Estimates, from a fitted model

# ML-estimated elastic constant C13 [GPa]; ML-estimated Debye temperature Θ_D [kelvin]
MnRb₂Cr₂Te₃S₂: 18.9 184
YCo2B2C: 130 533
LuZr2Si2: 70 384
tin carbide (SnC): 82 465
erbium palladium germanide (ErPd₆Ge₄): 124 244
silver erbium sulfide (AgErS₂): 51 223
Mg₀.₉₂Mn₀.₀₈O₂H₂ (P3̄m1): 10.6 565
Rb₃Mg₄BrF₁₀: 34.3 396
K₄Cd₃Fe₂S₃F₂₈: 18.6 247
NaLaO2: 40.0 380
Mn₀.₉₈Zn₀.₀₁Li₀.₀₁Ti₀.₀₃C₀.₉₇O₃: 74 516
B₃Mo₅: 205 586
Zn₀.₀₅Be₀.₉₅ intermetallic: 20.1 1167
zirconium cerium oxide (Zr₀.₈₃Ce₀.₁₇O₂): 90 512
Ti0.52Al1.48 (P4/mmm): 48.2 681
VS₄B: 12.7 262